Values estimated by a neural network for possibly hypothetical materials (not first-principles results).

compound & space group & theory & surface energy γ [J/m^2] \\
\hline
(01-12)-oriented trigonal AgCd$_6$S$_5$ surface & P-3m1 & ML-GGA-PBEsol & 0.36 \\